ML-r2SCAN+rVV10 gives O₈Cu₁₆AuSb₇Se₃₂ (space group P1) an elastic shear modulus of 15.6 GPa. ML-r2SCAN meta-GGA gives a-HfO₂ with a ZrRe overlayer (remark: a learned potential made the glass) a work of separation W_sep without relaxation of 3.50 J/m2. ML-r2SCAN meta-GGA predicts that Ce₂Pt₂Cd (space group P4/mbm) has an estimated band gap of 0.00 eV. an ML model of the study of adsorption in HSE06+D4 (starting from r2SCAN's structures) gives a (010)-oriented Zr₄ZnCu₃Ni₄ surface (space group Immm) a ΔE_ads of N (HSE06-D4) of -2.13 eV. ML-r2SCAN meta-GGA gives a (112̄0)-oriented Cr₂B surface (space group P6̄m2) a meta-GGA (r2SCAN) adsorption energy for *H of -1.07 eV. ML-r2SCAN with HSE06 band edges predicts that c-BN (110) contacted by YC₂ (remark: this method failed a lab check) has an n-type Schottky barrier height of 2.17 eV. ML-r2SCAN, quasi-harmonic to first order predicts that LaNb2GaSi4 (space group P63/mmc) has a mean linear thermal expansion coefficient at 300 K from r2SCAN of 9.0 ppm/K. ML-HSE06 hybrid DFT predicts that amorphous Y57Se43 oxynitride with 36% N (remark: a learned potential made the glass) has an estimated Eg including tail states of 3.46 eV. ML-r2SCAN meta-GGA gives c-BN (001) contacted by CoSi a γ_int of 4.41 J/m2. ML-optB88-vdW predicts that Ge2Se3 (space group P-31m) has an estimated band gap of 0.00 eV. ML-r2SCAN+rVV10 gives a (201̄)-oriented RbYAl₄CSe₆ surface (space group C2) an IP of 4.75 eV. ML-r2SCAN+rVV10 with HSE06 band edges gives the Vac_S defect in Rb₂Al₂Te₃S (space group C2) (remark: further charges may be stable) an E(0/1−) - E_VBM of 2.82 eV. ML-r2SCAN meta-GGA gives a (0001)-oriented ordered Si₀.₅Ge₀.₅ surface (space group R3̄m) a vacuum work function of 4.76 eV. ML-r2SCAN+rVV10 predicts that amorphous In34Te66 (remark: a learned potential made the glass) has a density of 5.71 g/cm³. ML-r2SCAN+U gives CaScF₄ (space group I4/mcm) (temp. 300 K) a kL (no isotope scattering) of 4.5 W m⁻¹ K⁻¹. ML-r2SCAN meta-GGA gives Al₄ScO₅ (space group R3̄m) an elastic shear modulus of 75 GPa. ML-r2SCAN with hybrid band edges, after melting in r2SCAN gives the InGaAs₂/a-SiO₂ interface (remark: this method failed a lab check) a conduction band offset (SiO₂ relative to InGaAs₂) of 4.61 eV. ML-r2SCAN+rVV10 gives ZrSn8Se18 (space group C2/c) a bulk elastic modulus of 32.2 GPa. ML-r2SCAN+rVV10 predicts that glassy Al₀.₃₄Sr₀.₃₃Si₀.₃₃O₁.₅ (remark: a learned potential made the glass) has an elastic modulus (E) of 73 GPa. ML-r2SCAN meta-GGA predicts that a (011)-oriented NaCdGaF₆ surface (space group Pnma) has an IP of 8.68 eV. ML-r2SCAN and HSE06 gives CuMgNb₂O₇ (space group P1̄) an electronic part of the relative permittivity (εel) of 4.37. ML-r2SCAN meta-GGA predicts that Sn₃CO₄ (space group Cmcm) has a static k value of 13.9. ML-r2SCAN+rVV10 gives amorphous Ta76Hf24 oxide (remark: a learned potential made the glass) a density of 7.95 g/cm³. ML-r2SCAN meta-GGA predicts that NaNiSb (space group P6₃/mmc) has a bulk elastic modulus of 49.2 GPa.